amorphous Sb10Si10Se65Te15 was studied in ML-r2SCAN+rVV10 (remark: a learned potential made the glass), where its density equals 4.51 g/cm³.